According to ML-r²SCAN+U+rVV10 shifted to the HSE06 gap, Rb2ThBr6 (C2/m) has an onset of direct absorption at 1 per μm of 5.39 eV.